compound, symmetry, system, functional, valence band maximum below the vacuum level [eV]
CsAc(SeO₄)₂, "P3̄, no. 147", (112̄0) surface, ML-r2SCAN, 7.60
Ga₂SeS₂, "I4₁md, no. 109", (110) surface, ML-r2SCAN, 6.06
LaRbNb₂O₇, "I4̄m2, no. 119", (001) surface, ML-r2SCAN, 4.65
Ba₆Ca₄Pa₅N₅O₁₅, "Immm, no. 71", (011) surface, ML-r2SCAN, 3.01